Estimates for ideal, clean interfaces

[ML-estimated r2SCAN+rVV10] cubic YPt3(110) on top of orthorhombic PtSi(101): interface separation energy = 3.58 J m-2